Surrogate-model predictions

With ML-predicted HSE06, we obtain for a copper interstitial paired with a hydrogen atom at an interstitial site in 4H-SiC (space group P63mc) a neutral binding energy of 2.71 eV. With ML-predicted HSE06, we obtain for F in place of one O atom beside substitutional As on the O sublattice in polar orthorhombic HfO2 a fixed-charge binding energy (q = +6) of -0.57 eV. With ML-r2SCAN, we obtain for Se interstitial carrying total charge +2 in BAs (space group F-43m) (zinc-blende) a migration barrier of 1.93 eV. With estimated HSE06, we obtain for Nb on Ga's site next to interstitial O in monoclinic Ga2O3 a stabilization energy of the pair in Nb_Ga(+1) + O_i(-1) → Nb_Ga–O_i(0) of 2.4 eV. Calculations on the C_i defect in the first coordination shell of the B-on-In substitution in zinc-blende InP (space group F-43m) with estimated HSE06 (remark: shallow levels aren't counted) yield a transition level above valence band (0/-1) of 1.33 eV. With ML-HSE06, we obtain for the nearest-neighbour configuration of In at a site normally held by Be and Ta occupying one Be site in wurtzite BeO a binding energy with the Fermi level at the valence band's top of -2.11 eV. Calculations on Zn on Al's site next to interstitial K in wurtzite AlN (space group P63mc) with surrogate HSE06 (remark: shallow levels aren't counted) yield a transition level above valence band (+1/0) of 0.39 eV. Calculations on N on interstitial sites carrying total charge -1 in CdTe (zinc-blende) with surrogate r2SCAN yield a hopping barrier for long-range diffusion of 0.93 eV. With estimated HSE06, we obtain for the nearest-neighbour pair of As substituting for Al and a single C atom replacing O in α-Al2O3 a neutral-state association energy of 3.61 eV. Calculations on the +3 state of the Sb interstitial in bixbyite Sc2O3 with surrogate r2SCAN yield a diffusion barrier of 1.83 eV. With estimated HSE06, we obtain for Pd on the Si site next to a F atom at an interstitial site in zinc-blende SiGe (an ordered alloy) (remark: shallow levels aren't counted) a transition level above valence band (+1/0) of 0.2 eV. With ML-predicted HSE06, we obtain for Ti at a site normally held by Hf adjacent to one In atom in place of a host Hf atom in hafnon, HfSiO4 a defect-pair binding energy for In_Hf(-1) + Ti_Hf(-1) → In_Hf–Ti_Hf(-2) of -0.32 eV.